La2PdGa (space group Pmmn) | ML-r2SCAN meta-GGA | estimated bandgap energy: 0.00 eV
intermetallic Zr2Zn16Ga (space group R3m, rhombohedral) | ML-r2SCAN meta-GGA | estimated bandgap energy: 0.00 eV
Y10MgFe2Pt5Au6 (space group P-6m2) | ML-r2SCAN meta-GGA | estimated bandgap energy: 0.00 eV
intermetallic TiInAl (space group Imma, orthorhombic) | ML-r2SCAN meta-GGA | estimated bandgap energy: 0.00 eV
cadmium zinc selenide CdZn2Se3 (space group Cmc21, orthorhombic) | ML-optB86b-vdW | estimated bandgap energy: 1.01 eV
Zn4BeTeS4 (space group Fdd2, orthorhombic) | ML-r2SCAN meta-GGA | estimated bandgap energy: 2.58 eV
Ti6Bi2P (space group P-62m) | ML-r2SCAN meta-GGA | estimated bandgap energy: 0.00 eV
mercury cadmium zirconium telluride Hg8Cd3ZrTe12 (space group P1, triclinic) | ML-r2SCAN+rVV10 | estimated bandgap energy: 0.00 eV
potassium barium niobium oxide K4BaNb5O15 (space group P4/mmm, tetragonal) | ML-r2SCAN meta-GGA | estimated bandgap energy: 0.00 eV
NaSr2Al3Ir2Se2 (space group P4/nmm) | ML-r2SCAN meta-GGA | estimated bandgap energy: 0.00 eV
Hf2OSe3 (space group P-4n2, tetragonal) | ML-r2SCAN+rVV10 | estimated bandgap energy: 1.08 eV
intermetallic ScPt9Rh3 (space group Cmcm, orthorhombic) | ML-r2SCAN meta-GGA | estimated bandgap energy: 0.00 eV
TaAsOsW3 (space group I4mm) | ML-r2SCAN meta-GGA | estimated bandgap energy: 0.00 eV
ZnInSbS (space group Pca21) | ML-r2SCAN+rVV10 | estimated bandgap energy: 0.74 eV
potassium neodymium telluride KNdTe2 (space group R-3m, rhombohedral) | ML-r2SCAN meta-GGA (remark: 4f levels left out) | estimated bandgap energy: 1.59 eV
lithium palladium hafnium oxide LiPd2HfO6 (space group R3m, rhombohedral) | ML-r2SCAN+U | estimated bandgap energy: 0.00 eV
indium chromium selenide In3CrSe5 (space group P63/mcm, hexagonal) | ML-r2SCAN meta-GGA | estimated bandgap energy: 0.00 eV
Co2CrHN (space group P4/mmm, tetragonal) | ML-r2SCAN meta-GGA | estimated bandgap energy: 0.00 eV
intermetallic TlY2Pd4 (space group I4/mmm, tetragonal) | ML-r2SCAN meta-GGA | estimated bandgap energy: 0.00 eV
Zr15C4N12 (space group C2/m) | ML-r2SCAN meta-GGA | estimated bandgap energy: 0.00 eV
La8CoRh2 (space group C2/m) | ML-r2SCAN meta-GGA | estimated bandgap energy: 0.00 eV
scandium ruthenium hydride Sc2RuH6 (space group Fm-3m, cubic) | ML-r2SCAN meta-GGA | estimated bandgap energy: 0.00 eV
zirconium titanium nitride ZrTi2N (space group Cmmm, orthorhombic) | ML-r2SCAN meta-GGA | estimated bandgap energy: 0.00 eV
Sc5Nb3Ti (space group P63/mcm) | ML-r2SCAN meta-GGA | estimated bandgap energy: 0.00 eV